Estimated by a model fitted to DFT

1. 4H-silicon carbide, As_Si–Au_C pair: ML-hybrid DFT (HSE06) complex binding energy (neutral pair from neutral constituents, isolated defects minus complex) 2.93 eV
2. monoclinic hafnium oxide (P21/c), N_O–Re_Hf pair: ML-estimated hybrid DFT (HSE06) (remark: shallow levels aren't counted) ε(+/2+) − Ev 2.45 eV